Task: estimate the ML-r²SCAN result for rhombohedral V4ZnGa3 [R-3m, no. 166].
Answer: ω_p 2.65 eV

Task: estimate the ML-r²SCAN result for tetragonal Ni4TeSe2S [I-4, no. 82].
Answer: ω_p 2.89 eV

Q: What does ML-r²SCAN give for tetragonal Ir4Hg2Al3 [I4/mmm, no. 139]?
A: The ω_p is 4.82 eV.

Task: estimate the ML-r²SCAN, from the Fermi surface result for Hf3In2N2 [P-3m1].
Answer: mean free-carrier plasma frequency ω_pl 4.45 eV

Q: What does ML-r²SCAN give for cubic LaZrCo16Bi6 [Im-3m, no. 229]?
A: The ω_p is 2.49 eV.

Q: What does ML-r²SCAN give for La2GaAl3 [Fmmm]?
A: The ω_p is 3.40 eV.

Task: estimate the ML-r²SCAN result for GdFeNiCu [R3m].
Answer: ω_p 3.38 eV

Q: What does ML-r²SCAN give for tetragonal Pd2TiP [P4/mmm, no. 123]?
A: The ω_p is 3.60 eV.

Q: What does ML-r²SCAN give for tetragonal La2RhGa4Ge3 [P-4m2, no. 115]?
A: The ω_p is 3.54 eV.

Task: estimate the ML-r²SCAN+rVV10 result for monoclinic Cu6As2PO [P21/c, no. 14].
Answer: ω_p 3.40 eV

Q: What does ML-r²SCAN give for Nb14MoAl [P4/mmm]?
A: The ω_p is 5.48 eV.

Task: estimate the ML-r²SCAN result for triclinic BaCr2Te4 [P-1, no. 2].
Answer: ω_p 0.93 eV

Q: What does ML-r²SCAN give for ScNb4Al4B2 [C2/m]?
A: The ω_p is 2.64 eV.

Task: estimate the ML-r²SCAN result for cubic FeNiAl2 [Fm-3m, no. 225].
Answer: ω_p 3.49 eV

Task: estimate the ML-r²SCAN result for rhombohedral MgHfNi2Al2 [R3m, no. 160].
Answer: ω_p 4.26 eV

Task: estimate the ML-r²SCAN result for orthorhombic BaRhGe2 [Cmcm, no. 63].
Answer: ω_p 4.08 eV